Surrogate-model predictions

crystal, space group, case, functional, remark, result
α-quartz SiO2, -, Li in place of one Si atom next to interstitial H, ML-predicted HSE06, shallow levels aren't counted, +1/0 ionization level above the VBM 1.25 eV
monoclinic ZrO2, -, Hf_Zr-S_O complex, ML-estimated HSE06, shallow levels aren't counted, thermodynamic charge transition level (0/-1) from the valence band 5.07 eV
HfO2, Pca21, Cu on Hf's site next to interstitial Fe, estimated HSE06, shallow levels aren't counted, position of the -1/-2 level above the VBM 3.38 eV
wurtzite AlN, -, Fe at a site normally held by Al with an interstitial Mn atom as its nearest neighbour, ML-predicted HSE06, shallow levels aren't counted, 0/-1 level relative to the VBM 3.99 eV
α-Al2O3, -, interstitial Be atom directly beside the Ti_Al substitutional defect, surrogate HSE06, shallow levels aren't counted, location of ε(+1/0) above the valence band edge 6.48 eV
"Hf0.5Zr0.5O2 in hafnia's polar orthorhombic form, with Hf and Zr in alternate (001) planes", -, Cu interstitial adjacent to the La_Hf substitutional defect, ML-HSE06, shallow levels aren't counted, location of ε(-2/-3) above the valence band edge 5.56 eV
bixbyite In2O3, Ia-3, Li_In-Li_In pair, surrogate HSE06, shallow levels aren't counted, transition level above valence band (+1/0) 0.42 eV
4H-SiC, -, F substituting for C next to substitutional O on the C sublattice, estimated HSE06, shallow levels aren't counted, location of ε(0/-1) above the valence band edge 2.87 eV
monoclinic Ga2O3, -, extra C atom between lattice sites in the first coordination shell of Ge at a site normally held by Ga, surrogate HSE06, shallow levels aren't counted, transition level above valence band (+2/+1) 2.81 eV
wurtzite GaN, -, N monovacancy immediately neighbouring Cl occupying one N site, estimated HSE06, shallow levels aren't counted, position of the +2/+1 level above the VBM 2.24 eV
diamond-cubic Ge, -, single Li interstitial next to interstitial Co, ML-estimated HSE06, shallow levels aren't counted, thermodynamic charge transition level (+2/0) from the valence band 0.65 eV
β-Si3N4, P63/m, O interstitial directly beside substitutional Lu on the Si site, ML-estimated HSE06, shallow levels aren't counted, ε(0/-1) above the valence band maximum 1.02 eV